Estimated by a model fitted to DFT

| Compound | Symmetry | System | Theory | Remark | 0/-1 level relative to the VBM [eV] |
|---|---|---|---|---|---|
| monoclinic HfO2 | P21/c | Li replacing a Hf atom paired with Mg on the Hf site | ML-HSE06 | shallow levels aren't counted | 1.05 |